Task: estimate the ML-r²SCAN+rVV10 with HSE06 band edges result for a Nb(100) contact to monolayer Bi₂Te₃ (remark: this method failed a lab check).
Answer: n-type SBH -0.6 eV

Task: estimate the ML-r²SCAN+rVV10 with HSE06 band edges result for a Rh(111) contact to monolayer ZrNCl (remark: this method failed a lab check).
Answer: n-type SBH 0.3 eV

Task: estimate the ML-r²SCAN+rVV10 with HSE06 band edges result for a HfN(100) contact to monolayer ZrSe₂ (remark: this method failed a lab check).
Answer: n-type SBH 0.2 eV

Task: estimate the ML-r²SCAN+rVV10 with HSE06 band edges result for monolayer WS2 on Nb2CS2 (remark: this method failed a lab check).
Answer: n-type SBH 1.8 eV

Task: estimate the ML-r²SCAN+rVV10 with HSE06 band edges result for a Ni(111) contact to monolayer ZrS₃ (remark: this method failed a lab check).
Answer: n-type SBH 0.3 eV

Q: What does ML-r²SCAN+rVV10 with HSE06 band edges give for a Cr(110) contact to monolayer SnSe₂ (remark: this method failed a lab check)?
A: The n-type SBH is 0.5 eV.

Q: What does ML-r²SCAN+rVV10 with HSE06 band edges give for monolayer MoSSe (Se side down) on TiTe2 (remark: this method failed a lab check)?
A: The n-type SBH is 1.3 eV.

Q: What does ML-r²SCAN+rVV10 with HSE06 band edges give for a PtTe₂ contact to monolayer WSi₂N₄ (remark: this method failed a lab check)?
A: The n-type SBH is 1.4 eV.

Q: What does ML-r²SCAN+rVV10 with HSE06 band edges give for a NbSe₂ contact to monolayer GaTe (remark: this method failed a lab check)?
A: The n-type SBH is 1.7 eV.

Q: What does ML-r²SCAN+rVV10 with HSE06 band edges give for an Al(110) contact to monolayer TiS₃ (remark: this method failed a lab check)?
A: The n-type SBH is 0.1 eV.

Q: What does ML-r²SCAN+rVV10 with HSE06 band edges give for a Ni(110) contact to monolayer h-BN (remark: this method failed a lab check)?
A: The n-type SBH is 2.0 eV.

Q: What does ML-r²SCAN+rVV10 with HSE06 band edges give for a NbS₂ contact to monolayer PbI₂ (remark: this method failed a lab check)?
A: The n-type SBH is 1.9 eV.

Q: What does ML-r²SCAN+rVV10 with HSE06 band edges give for a PtTe₂ contact to monolayer GaTe (remark: this method failed a lab check)?
A: The n-type SBH is 0.8 eV.

Task: estimate the ML-r²SCAN+rVV10 with HSE06 band edges result for an Al(111) contact to monolayer HfSe₂ (remark: this method failed a lab check).
Answer: n-type SBH 0.2 eV

Q: What does ML-r²SCAN+rVV10 with HSE06 band edges give for a WSi₂(110) contact to monolayer ZrS₃ (remark: this method failed a lab check)?
A: The n-type SBH is 0.1 eV.

Q: What does ML-r²SCAN+rVV10 with HSE06 band edges give for monolayer arsenene on Ag(110) (remark: this method failed a lab check)?
A: The n-type SBH is 0.5 eV.

Task: estimate the ML-r²SCAN+rVV10 with HSE06 band edges result for monolayer ZrS3 on Os(10-10) (remark: this method failed a lab check).
Answer: n-type SBH 0.2 eV

Q: What does ML-r²SCAN+rVV10 with HSE06 band edges give for an As(011̄2) contact to monolayer GaTe (remark: this method failed a lab check)?
A: The n-type SBH is 0.8 eV.

Task: estimate the ML-r²SCAN+rVV10 with HSE06 band edges result for a Td-MoTe₂ contact to monolayer α-In₂Se₃ (tetrahedral In down) (remark: this method failed a lab check).
Answer: n-type SBH 0.8 eV

Task: estimate the ML-r²SCAN+rVV10 with HSE06 band edges result for monolayer SnS on ZrSiTe (remark: this method failed a lab check).
Answer: n-type SBH 1.7 eV

Task: estimate the ML-r²SCAN+rVV10 with HSE06 band edges result for monolayer Sb2Te3 on Fe(110) (remark: this method failed a lab check).
Answer: n-type SBH -0.3 eV

Q: What does ML-r²SCAN+rVV10 with HSE06 band edges give for monolayer PtS2 on Cd(0001) (remark: this method failed a lab check)?
A: The n-type SBH is 0.6 eV.

Q: What does ML-r²SCAN+rVV10 with HSE06 band edges give for a Pb(100) contact to monolayer Sb₂Te₃ (remark: this method failed a lab check)?
A: The n-type SBH is -0.2 eV.

Q: What does ML-r²SCAN+rVV10 with HSE06 band edges give for monolayer ZrS2 on Ir(100) (remark: this method failed a lab check)?
A: The n-type SBH is 0.7 eV.

Q: What does ML-r²SCAN+rVV10 with HSE06 band edges give for a ZrTe₂ contact to monolayer PtSe₂ (remark: this method failed a lab check)?
A: The n-type SBH is 0.9 eV.

Q: What does ML-r²SCAN+rVV10 with HSE06 band edges give for a TiS₂ contact to monolayer SnS (remark: this method failed a lab check)?
A: The n-type SBH is 1.9 eV.

Task: estimate the ML-r²SCAN+rVV10 with HSE06 band edges result for an IrO₂(110) contact to monolayer WSSe (S side down) (remark: this method failed a lab check).
Answer: n-type SBH 1.4 eV

Task: estimate the ML-r²SCAN+rVV10 with HSE06 band edges result for monolayer PtS2 on TiTe2 (remark: this method failed a lab check).
Answer: n-type SBH 0.8 eV

Task: estimate the ML-r²SCAN+rVV10 with HSE06 band edges result for monolayer ZrS2 on TaS2 (remark: this method failed a lab check).
Answer: n-type SBH 1.0 eV

Q: What does ML-r²SCAN+rVV10 with HSE06 band edges give for monolayer BiOBr on VS2 (remark: this method failed a lab check)?
A: The n-type SBH is 0.8 eV.

Q: What does ML-r²SCAN+rVV10 with HSE06 band edges give for monolayer h-BN on HfTe2 (remark: this method failed a lab check)?
A: The n-type SBH is 3.8 eV.

Task: estimate the ML-r²SCAN+rVV10 with HSE06 band edges result for a Mg(101̄0) contact to monolayer ZrS₂ (remark: this method failed a lab check).
Answer: n-type SBH 0.3 eV